Values estimated by a neural network

Within ML-r²SCAN, YAsO4 (I41/a) is found to have a static dielectric constant of 12.1.
RbRu3B2 (rubidium ruthenium boride) (No. 165) was studied in ML-r2SCAN+rVV10, where its predicted band gap equals 0.00 eV.